Machine-learning estimates, not calculations

ML-estimated HSE06 predicts that one Ni atom in place of a host Zr atom in the first coordination shell of one Cd atom in place of a host Zr atom in monoclinic ZrO2 has a binding energy (Fermi level at the host's own trapped hole's level) of 0.43 eV.
ML-HSE06 predicts that interstitially diffusing Si [-2] in HfO2 (monoclinic) has a long-range migration barrier of 2.04 eV.